* rhombohedral Ir1 Sb1 [R-3]: ML-r2SCAN+rVV10, quasi-harmonic to first order mean linear thermal expansion at 300 K by r2SCAN 7.4 10⁻⁶/K
* tetragonal La2 Ni1 Zr10 [P4]: ML-r2SCAN meta-GGA estimated band gap 0.00 eV